Learned estimates of DFT results

With ML-r2SCAN meta-GGA, we obtain for Ba3La2Sb4 (space group C2/c, No. 15) a mean κ_lat at 300 K with no phonon–isotope scattering (r2SCAN phonon BTE) of 0.99 W m⁻¹ K⁻¹.

With ML-r2SCAN meta-GGA, we obtain for barium tetragermanate-type BaSi4O9 (space group P321, No. 150) (at T = 300 K) a lattice thermal conductivity κ_pure of isotopically pure material of 6.5 W m⁻¹ K⁻¹.

Calculations on BaMoS4 (space group I4_1/a, No. 88) with ML-r²SCAN+rVV10 yield a mean κ_lat at 300 K with no phonon–isotope scattering (r2SCAN phonon BTE) of 1.31 W m⁻¹ K⁻¹.

With ML-r²SCAN+rVV10, we obtain for Mg3Al2Te2S4 (space group P1, No. 1) (at T = 300 K) a lattice thermal conductivity κ_pure of isotopically pure material of 5.6 W m⁻¹ K⁻¹.

Calculations on B6WO12 (space group R-3) (temperature: 300) with ML-r2SCAN meta-GGA yield a mean κ_lat at 300 K with no phonon–isotope scattering (r2SCAN phonon BTE) of 2.25 W m⁻¹ K⁻¹.

Calculations on MgAs2Se4 (space group Fd-3m, No. 227) (at T = 300 K) with ML-r2SCAN meta-GGA yield a lattice thermal conductivity κ_pure of isotopically pure material of 1.75 W m⁻¹ K⁻¹.

Calculations on Cs2SiB4O9 (space group C2, No. 5) with ML-r2SCAN meta-GGA yield a mean κ_lat at 300 K with no phonon–isotope scattering (r2SCAN phonon BTE) of 1.33 W m⁻¹ K⁻¹.

Calculations on magnesium tetraborate (MgB4O7) (space group Cmcm, No. 63) with ML-r2SCAN meta-GGA yield a mean κ_lat at 300 K with no phonon–isotope scattering (r2SCAN phonon BTE) of 36 W m⁻¹ K⁻¹.

Calculations on strontium selenogallate (SrGa2Se4) (space group Cccm, No. 66) (at T = 300 K) with ML-r2SCAN meta-GGA yield a lattice thermal conductivity κ_pure of isotopically pure material of 2.58 W m⁻¹ K⁻¹.

Calculations on In2F3 (space group P2_1/c, No. 14) (at T = 300 K) with ML-r2SCAN meta-GGA yield a lattice thermal conductivity κ_pure of isotopically pure material of 0.78 W m⁻¹ K⁻¹.

Calculations on KLaAl6TeSe10 (space group R-3m) with ML-r²SCAN+rVV10 yield a mean κ_lat at 300 K with no phonon–isotope scattering (r2SCAN phonon BTE) of 1.17 W m⁻¹ K⁻¹.

Calculations on MgZrMoN4 (space group R3m, No. 160) (temperature: 300) with ML-r2SCAN meta-GGA yield a mean κ_lat at 300 K with no phonon–isotope scattering (r2SCAN phonon BTE) of 14.4 W m⁻¹ K⁻¹.

Calculations on Er5Fe4Mo4O20 (space group P2_1, No. 4) (at T = 300 K) with ML-r²SCAN+U yield a lattice thermal conductivity κ_pure of isotopically pure material of 3.4 W m⁻¹ K⁻¹.

Calculations on Li2ErYFe2H12 (space group F-43m) (temperature: 300) with ML-r2SCAN meta-GGA yield a mean κ_lat at 300 K with no phonon–isotope scattering (r2SCAN phonon BTE) of 3.9 W m⁻¹ K⁻¹.

With ML-r²SCAN+rVV10, we obtain for VWBr3N2O8 (space group C2) (at 300 K) a lattice thermal conductivity κ_pure of isotopically pure material of 1.20 W m⁻¹ K⁻¹.

With ML-r2SCAN meta-GGA, we obtain for Cs4Fr2Ti2O7 (space group P21/c) (temperature: 300) a mean κ_lat at 300 K with no phonon–isotope scattering (r2SCAN phonon BTE) of 0.46 W m⁻¹ K⁻¹.